crystal & theory & remark & result \\
\hline
In0.25Ga0.75As/InAs on GaAs(001) & ML-HSE06 + spin-orbit coupling & this method failed a lab check & valence-band offset (In$_{0.25}$Ga$_{0.75}$As minus InAs) -0.24 eV \\
InAs$_{0.1875}$P$_{0.8125}$/In$_{0.375}$Ga$_{0.625}$As heterostructure on a (001) AlSb substrate & ML-HSE06 + spin-orbit coupling & this method failed a lab check & valence-band offset (InAs$_{0.1875}$P$_{0.8125}$ minus In$_{0.375}$Ga$_{0.625}$As) -0.39 eV \\